Estimates, from a fitted model

the Tb-Hf compound Tb2Hf / ML-estimated polycrystalline Poisson's ratio / 0.31